# Properties predicted by machine learning for real and hypothetical materials (not simulated directly)

| crystal | space group | functional | effective mass of electrons [m₀] |
|---|---|---|---|
| PtRhSbO6 | P-31c | ML-r²SCAN | 1.53 |
| cesium gold germanide Cs3AuGe4 | I-4 | ML-r²SCAN | 0.62 |
| strontium cobalt oxide Sr3CoO4 | C2/c | ML-r2SCAN+U | 6.6 |
| NaSr2PO4 | Pnma | ML-r²SCAN | 1.32 |
| gallium titanium hydride GaTiH7 | Pc | ML-r2SCAN+rVV10 | 1.35 |
| La3O2F5 | Pnma | ML-r2SCAN+rVV10 | 17.1 |
| BaLi5UCuAsS8 | P21 | ML-r²SCAN | 9.5 |
| radium gold zinc selenide RaAu2ZnSe4 | C2221 | ML-HSE06 with spin-orbit coupling where it matters, over all directions | 0.45 |
| Ag2Ge3Te4 | C2/m | ML-r2SCAN+rVV10 | 0.188 |
| Sr4YbLuAl4O13 | R-3c | ML-r²SCAN | 41 |
| MnSn5Br12 | C2/m | ML-r2SCAN+U+rVV10 | 0.54 |
| (C4H6O6)(C4H4N2) | P1 | ML-r2SCAN+rVV10 | 4.4 |